Crystal	Method	Remark	Reversible work per unit area to separate the interface into two free surfaces [J/m²]
Sb(0001) on OsB2(210) (ruthenium diboride structure)	ML-r²SCAN+rVV10	this method failed a lab check	1.20
Rh(111) on TaN-ended TaN(11−21) (ε-TaN structure)	ML-r²SCAN+rVV10	this method failed a lab check	3.96
Cd(0001) on ZrO2(111) (baddeleyite structure)	ML-r²SCAN+rVV10	this method failed a lab check	0.52
ZnWO4(010) with a Ca(111) overlayer	ML-r²SCAN+rVV10	this method failed a lab check	1.98
Y2SiO5(001) with a CuPd(110) overlayer	ML-r²SCAN+rVV10	this method failed a lab check	1.10
Y(0001) on MoO2(−101) (tugarinovite structure)	ML-r²SCAN+rVV10	this method failed a lab check	3.65
LiAlO2(100) with a CuAu(101) overlayer	ML-r²SCAN+rVV10	this method failed a lab check	0.55
Zn(0001) on PtSi(011) (MnP structure)	ML-r²SCAN+rVV10	this method failed a lab check	1.61
RuO2(101) with an In(101) overlayer	ML-r²SCAN+rVV10	this method failed a lab check	1.65
RuB2(210) with a CuZn(110) overlayer	ML-r²SCAN+rVV10	this method failed a lab check	2.90
CuZn(110) on Al-ended Ti2AlN(0001) (211 MAX structure)	ML-r²SCAN+rVV10	this method failed a lab check	2.78
Ta2C(01−11) with a Ga(010) overlayer	ML-r²SCAN+rVV10	this method failed a lab check	2.70